Estimates, from a fitted model

compound | ML-estimated formation enthalpy [eV per atom]
OCl2 = 0.02
Hf0.4Zr0.6Fe2 = -0.28
Yb2Fe = -0.02
SrPtF6 (R-3m) = -2.56
ZnH6SeO7 = -1.11
Tb6GeTe10 = -1.42
Te3B2 = 0.06
monoclinic CaBr2H4O2 (C2/c) = -1.52
Zn3O = -0.64
STe = 0.00
Cs2KErCl6 = -2.51
TlRbK2Cl6 = -1.71
K2PtF4 = -2.32
Zr2NbCo2Al6 = -0.56
Ga2BaTe4 = -0.92
Co3.26Mo9.74 = 0.00
rhombohedral SiIN (R3m) = -0.78
HfAl0.2H2.8 = -0.39
VNdTe4 = -0.85
monoclinic Tb0.1B1.9O3 (C2/m) = -2.74
GaCe3O6 = -3.44
Bi2Se2.54S0.46 = -0.30
OsC4 = 0.16
AsBa6F15 = -3.82